These calculated values have been blurred a little, so none is exact

baddeleyite-type hafnium oxide, substitutional niobium on the hafnium site neighboring substitutional lanthanum on the hafnium site / approximate HSE / binding energy (positive if they attract) (La_Hf(0) + Nb_Hf(+1) → La_Hf–Nb_Hf(+1)): 0.04 eV